Estimates, from a fitted model

The ML-estimated bulk modulus shown by Sb0.08Ta1.92S is 159 GPa.

Caption: Ta6AlSiC4 unit cell. ML-estimated bulk modulus: 199 GPa.